PdAu2ZnGa (P21/m, No. 11) was studied in ML-r²SCAN, where its solar absorptance αs (opaque) equals 29.3 %.
CaMo2O4 (I41/a, No. 88) was studied in ML-r²SCAN, where its TD derived from the average phonon frequency equals 657 K.
YCu3Te3 (Pnnm, No. 58) was studied in ML-r²SCAN, where its electron-polaron binding energy Eb equals 9 meV.
FrNa2I3 (Immm, No. 71) was studied in ML-r²SCAN+rVV10, where its formation energy with SOC equals -1.53 eV per atom.